Estimated by a model fitted to DFT

* monoclinic HfO2, Cu–Ta complex (Cu_Hf–Ta_Hf): ML-predicted HSE06 pair binding energy (isolated defects minus complex) for Cu_Hf (q = -1) + Ta_Hf (q = +1) -> (Cu_Hf–Ta_Hf) (q = 0) 0.47 eV